Estimates for ideal, clean interfaces

## orthorhombic Cu2SnTe3(010)/orthorhombic SrN6(113)
ML-r²SCAN+rVV10 results
remark: this method failed a lab check: work of separation
work of separation per unit area: 0.28 J/m2

## monoclinic LaTaO4(100)/cubic AlAs(110)
ML-r²SCAN+rVV10 results
work of separation per unit area: 1.27 J/m2

## tetragonal HfH2(101)/orthorhombic Mo2C(010)
ML-r²SCAN+rVV10 results
work of separation per unit area: 3.52 J/m2

## cubic HfIr3(111)/cubic NdCd(110)
ML-r²SCAN+rVV10 results
work of separation per unit area: 3.43 J/m2

## trigonal Ti3O(10-11)/monoclinic TaAs2(20-1)
ML-r²SCAN+rVV10 results
work of separation per unit area: 3.45 J/m2

## cubic PrN(100)/cubic Ge(100)
ML-r²SCAN+rVV10 results
work of separation per unit area: 1.07 J/m2

## orthorhombic BaSiO3(001)/orthorhombic RuAs2(010)
ML-r²SCAN+rVV10 results
work of separation per unit area: 0.48 J/m2

## P-3m1 TiTe2(0001) on Fm-3m Ni(100)
ML-r²SCAN+rVV10 results
work of separation per unit area: 1.72 J/m2